According to ML-r2SCAN+rVV10, a-Si0.81Mg0.19O1.652N0.105 (remark: a learned potential made the glass) has a material density of 2.45 g cm⁻³. According to ML-r2SCAN+rVV10, a-Si0.63Al0.37O0.674N0.76 (remark: a learned potential made the glass) has a material density of 2.93 g cm⁻³. At the ML-r2SCAN+rVV10 level, amorphous 74SiO2-10.5B2O3-9.9GeO2-5.5ZrO2 (mol%) (remark: a learned potential made the glass) shows a material density of 2.40 g cm⁻³. At the ML-r2SCAN+rVV10 level, amorphous As19Sn14Ge8Se59 (remark: a learned potential made the glass) shows a material density of 4.72 g cm⁻³. According to ML-r2SCAN+rVV10, amorphous 64.7ZnO-19.8In2O3-15.6SiO2 (mol%) (remark: a learned potential made the glass) has a material density of 5.63 g cm⁻³. At the ML-r2SCAN+rVV10 level, amorphous 63.8HfO2-28.1SiO2-8.1Y2O3 (mol%) (remark: a learned potential made the glass) shows a material density of 6.99 g cm⁻³. According to ML-DFT (r2SCAN), Co76Lu24 metallic glass (remark: a learned potential made the glass) has a material density of 10.20 g cm⁻³. According to ML-r2SCAN+rVV10, amorphous 81.7HfO2-18.3Sc2O3 (mol%) (remark: a learned potential made the glass) has a material density of 7.98 g cm⁻³. At the ML-r2SCAN+rVV10 level, amorphous Ta72W17B11 oxide (remark: a learned potential made the glass) shows a material density of 6.60 g cm⁻³. According to ML-r2SCAN+rVV10, amorphous La45S24Se31 (remark: a learned potential made the glass) has a material density of 5.65 g cm⁻³. At the ML-r2SCAN+rVV10 level, amorphous Zr97Co3 oxide (remark: a learned potential made the glass) shows a material density of 5.54 g cm⁻³. At the ML-DFT (r2SCAN) level, Fe68Nb15Si17 metallic glass (remark: a learned potential made the glass) shows a material density of 7.35 g cm⁻³.